The numbers that follow are not calculations or measurements: all are machine-learned estimates of what the specified method would give. Some random noise has been added.

Method: ML-estimated HSE06; property: neutral complex binding energy; structure: the first-neighbour pair formed by S at a site normally held by C and Pt at a site normally held by Si in 3C-SiC; value: about 3.1 eV.
For the Ru(0001)/SiO2(101) (α-cristobalite structure) interface with 3.7 atoms of F per square nanometre (remark: not checked against measurements), we find the ML-estimated r2SCAN relaxed work of separation (cost per unit area of detaching the film, with the impurity on the more favourable face) to be 0.6 J/m2.
ML-estimated r2SCAN interface segregation energy for an extra Hf atom between lattice sites at the interface of Si(111) with an overlayer of Ga (remark: an idealized interface): -3.45 eV.
With ML-estimated HSE06, the neutral-pair binding energy (positive when the pair is more stable than its separate neutral parts) for the nearest-neighbour configuration of one Au atom in an interstitial position and interstitial Ta in monoclinic ZrO2 is 1.8 eV.
Entry for a vacancy whose nearest neighbours include one P and two In in Si (Fd-3m): ML-estimated HSE06 total neutral-cluster binding energy = 5.08 eV.
For the association energy (energy released on pairing, with all species neutral) for Pd at an interstitial site as a nearest neighbour of a single Fe interstitial in SiGe (F-43m), the ML-estimated HSE06 value is 0.9 eV.
The ML-estimated r2SCAN+rVV10 prediction for the relaxed separation work (lower of the values for leaving the impurity on the film or on the substrate) of an overlayer of AgMg(110) on α-MoB-type MoB(112) with H at a coverage of 1.00 ML at the buried interface (remark: this method has passed no lab check, and failed one on pairs that react) is 1.7 J/m².
If ML-estimated r2SCAN is used for Al(111) bonded to β-silicon nitride-type Si3N4(10-10) with an amount of B equivalent to 3/4 ML in between (remark: not checked against measurements), the resulting relaxed separation energy per unit area is 1.4 J/m2.
In ML-estimated HSE06, the pair binding energy (energy of the isolated neutral defects minus that of the neutral pair) associated with one Cl atom in place of a host Te atom directly beside a single Cu interstitial in CdTe is about 0.31 eV.
Modelling Ge (Fd-3m) with one N atom in place of a host Ge atom sitting right next to Ni occupying one Ge site with ML-estimated HSE06, one finds that the complex binding energy (sum of the two neutral formation energies minus that of the neutral pair) is 1.5 eV.
Modelling the Lu3Si5/Ge(001) interface with an extra C atom between lattice sites (remark: an idealized interface) with ML-estimated r2SCAN, one finds that the segregation energy (minimum dopant energy over interface sites minus its energy within the semiconductor) is -2.9 eV.
For reference, the ML-estimated r2SCAN+rVV10 relaxed adhesion energy (work per area to split the interface, minimized over which surface keeps the impurity) for an interface holding Ti at 12.6 atoms per nm² between Ga(010) and rutile-type MgF2(110) (remark: this method failed a lab check: a work of adhesion's change between two substrates) is 0.78 J/m².
With exchange and correlation described by ML-estimated HSE06, the defect-pair binding energy for one Fe atom in an interstitial position paired with one Zn atom in place of a host Si atom at nearest-neighbour distance in SiC (P63mc) (remark: all defects neutral) is 3.3 eV.
The table lists the ML-estimated r2SCAN+rVV10 work of adhesion (energy per area to part the interface into relaxed surfaces, leaving the impurity where the energy is lower) for the TiN(001)/SiO2(0001) (quartz structure) interface with a sheet density of 9.7e14 Al atoms per cm² (remark: this method failed a lab check: a work of adhesion's change between two substrates) as 0.37 J/m².
Result for Si containing the W-on-Si substitution and the Ta interstitial as nearest neighbours, ML-estimated HSE06 level, pair binding energy (energy of the isolated neutral defects minus that of the neutral pair): 2.8 eV.
